Estimated by a model fitted to DFT

monoclinic hafnium dioxide (space group P2_1/c), Al-Cd pair (Al_Hf–Cd_Hf)
functional: ML-predicted DFT-HSE06
binding energy (positive if they attract) (between neutral defects): 1.25 eV

4H-carborundum, Co-Pd pair (Co_C–Pd_Si)
functional: surrogate DFT-HSE06
binding energy (positive if they attract) (between neutral defects): 2.3 eV